Approximate values from a learned model for known or invented materials:

| compound | space group | method | remark | result |
|---|---|---|---|---|
| Y6CrSi3Se3O13 | P-1 | ML-r2SCAN+U | - | hole mass 11.4 mₑ |
| BaAcAgTe3(011) surface | Cmcm | ML-DFT (r2SCAN) | - | IP 5.10 eV |
| a-La0.9Zr0.1O0.94N0.4/4H-SiC | - | ML-r2SCAN with hybrid band edges | a learned potential made the glass; this method failed a lab check | E_c(La0.9Zr0.1O0.94N0.4) - E_c(4H-SiC) -0.33 eV |
| Sr2Ga2I | P63/mmc | ML-DFT (r2SCAN) | - | room-temperature resistivity 74 μΩ-cm |
| Ba3Zn13NiIr2Pt4 | I-4m2 | ML-DFT (r2SCAN) | - | E_f -0.45 eV per atom |
| Co3BiPd4 | P4mm | ML-DFT (r2SCAN) | - | K_0 143 GPa |
| Sc2Zn6Ir3Pd3 | P-1 | ML-r2SCAN, quasi-harmonic to first order | - | direction-averaged linear expansion coefficient α_L(300 K) computed with the r2SCAN functional 11.8 ×10⁻⁶ K⁻¹ |
| In0.5Al0.1875Ga0.3125As/In0.375Al0.625As interface grown on In0.9375Al0.0625P(001) | - | ML-HSE06 with spin–orbit coupling | this method failed a lab check | E_v(In0.5Al0.1875Ga0.3125As) - E_v(In0.375Al0.625As) 0.20 eV |